Machine-learning estimates, not calculations

| compound | functional | work of separation [J/m²] |
|---|---|---|
| YGe(001)/MnPt(001) | ML-predicted r²SCAN+rVV10 | 2.7 |